Machine-learning estimates, not calculations

crystal; space group; case; method; binding energy (positive if they attract) (Ca_Zr(-2) + Mo_Zr(-1) → Ca_Zr–Mo_Zr(-3)) [eV]
monoclinic ZrO2; P21/c; Ca on Zr's site next to Mo on Zr's site; ML-estimated HSE; -0.28